Estimates for ideal, clean interfaces

With ML-estimated r2SCAN+rVV10, we obtain for P-6m2 WC(10-10) on P-421c Pd4S(100) a separation work of 3.53 J/m2.

With ML-estimated r2SCAN+rVV10, we obtain for Fm-3m TaN(100) on C2/m CuNbO3(110) (remark: this method failed a lab check: work of separation) a separation work of 1.6 J/m2.

Calculations on ZrSi (001) [Cmcm] deposited on BaMg$_2$P$_2$ (0001) [P$\bar{3}$m1] with ML-estimated r2SCAN+rVV10 (remark: this method failed a lab check: work of separation) yield a separation work of 1.16 J/m2.

Calculations on YPd$_3$ (110) [Pm$\bar{3}$m] deposited on Ga$_2$O$_3$ (100) [C2/m] with ML-estimated r2SCAN+rVV10 (remark: this method failed a lab check: work of separation) yield a separation work of 1.46 J/m2.

Calculations on NbB (001) [Cmcm] deposited on WC (10$\bar{1}$0) [P$\bar{6}$m2] with ML-estimated r2SCAN+rVV10 yield a separation work of 4.21 J/m2.

Calculations on BN (100) [F$\bar{4}$3m] deposited on CsCl (100) [Pm$\bar{3}$m] with ML-estimated r2SCAN+rVV10 yield a separation work of 0.41 J/m2.

With ML-estimated r2SCAN+rVV10, we obtain for Fm-3m SrSe(100) on Pnma GeS(100) a separation work of 0.46 J/m2.

Calculations on TiSi$_2$ (010) [Fddd] deposited on FeAs$_2$ (101) [Pnnm] with ML-estimated r2SCAN+rVV10 (remark: this method failed a lab check: work of separation) yield a separation work of 2.58 J/m2.